Estimated by a model fitted to DFT

tetragonal Ta<sub>2</sub>Si(112)/cubic YZn(110) interface
functional: estimated r²SCAN+rVV10
work of separation: 3.24 J/m²

cubic VTc(110)/monoclinic BiO<sub>2</sub>(111) interface
functional: estimated r²SCAN+rVV10
remark: this method failed a lab check: work of separation
work of separation: 6.26 J/m²

rhombohedral La<sub>4</sub>Ti<sub>3</sub>O<sub>12</sub>(10-14)/tetragonal BiOBr(001) interface
functional: estimated r²SCAN+rVV10
work of separation: 0.33 J/m²

rhombohedral B<sub>13</sub>C<sub>2</sub>(0001)/cubic Pt(111) interface
functional: estimated r²SCAN+rVV10
work of separation: 5.02 J/m²

P4/mmm PdHg(101) on Fm-3m Li3Sb(100)
functional: estimated r²SCAN+rVV10
remark: this method failed a lab check: work of separation
work of separation: 1.1 J/m²

R-3c Al2O3(0001) on F-43m CuI(111)A
functional: estimated r²SCAN+rVV10
work of separation: 0.62 J/m²

cubic MgAu(111)/monoclinic Gd<sub>3</sub>BiO<sub>3</sub>(20-1) interface
functional: estimated r²SCAN+rVV10
remark: this method failed a lab check: work of separation
work of separation: 1.76 J/m²

rhombohedral Ga<sub>2</sub>O<sub>3</sub>(10-11)/orthorhombic GeF<sub>2</sub>(101) interface
functional: estimated r²SCAN+rVV10
work of separation: 1.32 J/m²